# A fitted model's guesses for known or invented materials (not first-principles results)

NaBa2PtO4F (I4/mcm)
functional: ML-r²SCAN, of the electrons alone, at long wavelengths
refraction index: 2.0